# Predictions of a model fitted to DFT for possibly hypothetical materials

ML-r²SCAN+rVV10 run on NaLiGa2Ge2Se8 (P-4, #81) finished: specific isochoric heat capacity c_v at T = 298 K = 0.345 J/g·K
ML-DFT-r2SCAN run on Sc4Co7Ge6 (Im-3m, #229) finished: specific isochoric heat capacity c_v at T = 298 K = 0.380 J/g·K
ML-r²SCAN+rVV10 run on Mg3ZnSe4 (Pmn21, #31) finished: specific isochoric heat capacity c_v at T = 298 K = 0.408 J/g·K
ML-r²SCAN+U run on Na3Fe2(VO4)3 (R-3, #148) finished: specific isochoric heat capacity c_v at T = 298 K = 0.723 J/g·K